Surrogate-model predictions

Compound & Space group & Case & Functional & Remark & Result \\
\hline
cuprite Cu2O & - & interstitial Sn atoms in charge state +2 & surrogate HSE06 & - & migration enthalpy 0.79 eV \\
YOF & - & interstitially diffusing Mn with charge +2, rhombohedral & surrogate r2SCAN & - & migration enthalpy 2.07 eV \\
theta-Al2O3 & C2/m & nearest-neighbor pair of Cd in place of one Al atom and C replacing an O atom & surrogate HSE06 & - & binding energy (positive if they attract) (C_O(+4) + Cd_Al(0) → C_O–Cd_Al(+4)) 3.25 eV \\
SiC & F-43m & mobile interstitial Co [0], 3C & estimated r2SCAN & - & long-range migration barrier 1.77 eV \\
2H-WS2 & P63/mmc & nearest-neighbor pair of Nb in place of one W atom and substitutional F on the S sublattice & estimated HSE06 & - & neutral complex dissociation energy 1.61 eV \\
bixbyite In2O3 & - & complex of a Cl_O substitution and substitutional Zn on the In sublattice & surrogate HSE06 & - & binding energy for E_F pinned at the conduction band's bottom 1.1 eV \\
HfO2 & P21/c & N on interstitial sites in charge state -3, monoclinic & ML-HSE06 & - & hopping barrier for long-range diffusion 2.33 eV \\
zinc-blende GaAs & - & F_As-Mn_i pair & ML-HSE06 & - & equilibrium binding energy at mid-gap 0.98 eV \\
wurtzite GaN & - & first-neighbour pair formed by F at a site normally held by N and C at an interstitial site & ML-HSE06 & - & energy gain upon F_N(+2) + C_i(0) → F_N–C_i(+2) 0.93 eV \\
HfSiO4 & I41/amd & Cd on Hf's site next to Mg on Si's site & ML-estimated HSE06 & - & binding energy evaluated at the valence band's top 0.69 eV \\
SiGe, ordered as zinc blende (the real alloy is random) & - & As at a Ge site next to a P_Ge substitution & estimated HSE06 & - & binding energy (positive if they attract) (As_Ge(+1) + P_Ge(+1) + e⁻ → As_Ge–P_Ge(+1)) -0.1 eV \\
GeO2 & - & diffusing Sb interstitials with charge +5, α-quartz & surrogate r2SCAN & - & activation energy for migration 1.66 eV \\
SnO & P4/nmm & S interstitial in charge state 0, tetragonal & ML-estimated r2SCAN & - & hopping barrier for long-range diffusion 0.85 eV \\
monoclinic ZrO2 & - & Cd atom occupying a Zr site next to substitutional Fe on the Zr sublattice & ML-predicted HSE06 & shallow levels aren't counted & -2/-3 charge-state transition energy above the VBM 1.76 eV \\
β-Ga2O3 & - & Ni interstitial beside Be at a Ga site & ML-HSE06 & - & binding energy in the neutral charge state 3.22 eV \\
quartz (SiO2) & P3221 & Ca_Si-Cu_i pair & ML-predicted HSE06 & - & binding energy (positive if they attract) (Fermi level at the valence band's top) 0.54 eV \\
c-Si & - & interstitial Cr next to interstitial Fe & estimated HSE06 & shallow levels aren't counted & +1/0 thermodynamic level (from VBM) 1.03 eV \\
cubic Sc2O3 & Ia-3 & Ga_Sc-N_O complex & estimated HSE06 & shallow levels aren't counted & energy of the +3/+2 transition above the valence band top 1.67 eV \\
MoS2 & - & Si(i) [+4], bulk 2H & estimated r2SCAN & - & migration barrier 1.55 eV \\
TaN & P-6m2 & vacancy-mediated O_Ta (V_Ta partner), WC-type & ML-estimated r2SCAN & - & migration enthalpy 4.06 eV \\
TiO2 & P42/mnm & interstitial Fe in charge state +1, rutile & estimated r2SCAN & - & diffusion barrier 0.64 eV \\
cubic BAs & - & Cd on the B sublattice adjacent to a single La atom replacing B & ML-HSE06 & - & binding energy (positive if they attract) (Cd_B(0) + La_B(0) → Cd_B–La_B(0)) 0.12 eV \\
zinc-blende GaP & F-43m & Sr on the Ga site next to substitutional Ti on the Ga sublattice & ML-predicted HSE06 & shallow levels aren't counted & E(0/-1) − E_VBM 1.44 eV \\
germanium & - & Sb on Ge's site next to interstitial Co & ML-predicted HSE06 & - & binding energy with pair and constituents neutral -0.15 eV \\
Hf0.5Zr0.5O2 in hafnia's polar orthorhombic form, with Hf and Zr in alternate (001) planes & - & Fe_Zr-S_O pair & ML-predicted HSE06 & shallow levels aren't counted & +1/-1 thermodynamic level below the CBM 3.19 eV \\
AlN & - & interstitial C carrying total charge +4, wurtzite & surrogate r2SCAN & - & migration barrier 1.92 eV \\
wurtzite ZnO & P63mc & lanthanum substituting for zinc beside lanthanum replacing a zinc atom & estimated HSE06 & shallow levels aren't counted & +2/+1 charge-state transition energy above the VBM 2.48 eV \\
bixbyite Y2O3 & - & manganese atom occupying an yttrium site paired with a carbon interstitial & estimated HSE06 & - & binding energy at E_F = mid-gap 1.91 eV \\
MgO & Fm-3m & Ba in place of one Mg atom paired with an extra, interstitial H atom & estimated HSE06 & shallow levels aren't counted & transition level above valence band (+1/-1) 4.89 eV \\
rutile SnO2 & - & Mg on Sn's site next to Y on Sn's site & estimated HSE06 & shallow levels aren't counted & +1/0 charge-state transition energy above the VBM 0.36 eV \\
InGaZnO4 & P2/m & substitutional Hf on the Ga site adjacent to Be substituting for Ga, an ordered alloy & ML-predicted HSE06 & shallow levels aren't counted & transition level above valence band (+1/0) 0.4 eV \\
LaAlO3 & R-3c & Fe on interstitial sites in charge state +2, rhombohedral & ML-r2SCAN & - & diffusion barrier 1.93 eV \\